Throughout this document, values are a machine-learned model's estimates of what the named functional would produce, not calculations or measurements. Some random noise has been added.

We consider an interface between Ti5Ge3 and SiGe(110) containing the Sc interstitial (remark: an idealized interface), for which the ML-predicted r2SCAN interface segregation energy (referenced to the dopant inside the semiconductor, negative if the best interface site attracts it) is about -2.24 eV.
We report the ML-predicted r2SCAN interface segregation energy (lowest-energy interface site minus semiconductor bulk site) for an extra Nb atom between lattice sites at the YSn3 (relaxed from COD 4343790)/SiGe(001) interface (remark: an idealized interface) as -1.3 eV.
The dopant segregation energy that ML-predicted r2SCAN assigns to the Te_Ge substitutional defect at the buried interface of amorphous La0.6Al0.4O1.5-covered Ge(001) (remark: an idealized interface; a learned potential made the glass) is -1.6 eV.
Question: For the LaSn3/Si(110) heterointerface hosting Hf at an interstitial site (remark: an idealized interface), what is the interfacial segregation energy in ML-predicted r2SCAN? Answer: -1.68 eV.
ML-predicted r2SCAN predicts the segregation energy (best interface site versus semiconductor bulk, negative values favour pile-up) for substitutional Si on the Ge site at the Hf5Si3/Ge(001) interface (remark: an idealized interface) to be -0.1 eV.
[ML-predicted r2SCAN] The bulk-to-interface segregation energy for an interstitial Mn atom at the boundary between Si(110) and a film of Rh2Sb (remark: an idealized interface) is -2.26 eV.
The ML-predicted r2SCAN dopant segregation energy (best interface site relative to the semiconductor interior, negative if the interface is preferred) for RhIn (relaxed from COD 1539275) on Si(001) with an interstitial Li atom at the interface (remark: an idealized interface) is -1.15 eV.
For Pt2Si (ThH2 type) on Si(110) with Ga on a host lattice site at the interface (remark: an idealized interface), the ML-predicted r2SCAN segregation energy is -0.9 eV.
The interface segregation energy (lowest-energy interface site minus semiconductor bulk site) that ML-predicted r2SCAN assigns to one Ta atom in an interstitial position sitting between the NbB (relaxed from COD 1511254) film and the Si(001) surface (remark: an idealized interface) is about -3.5 eV.
We consider the Ta2C/Ge(111) heterointerface hosting the Zr interstitial (remark: an idealized interface), for which the ML-predicted r2SCAN segregation energy (final minus initial energy as the dopant leaves the semiconductor interior for the best interface site) is -1.90 eV.
ML-predicted r2SCAN | one Ta atom in an interstitial position at the boundary between Si(001) and a film of amorphous La0.8Si0.2O1.6 (remark: an idealized interface; a learned potential made the glass) | interfacial segregation energy | about 0.1 eV
